Properties predicted by machine learning for possibly hypothetical materials.

ScNi2Al [Fm-3m] was studied in ML-r2SCAN+rVV10, where its energy of formation equals -0.61 eV per atom.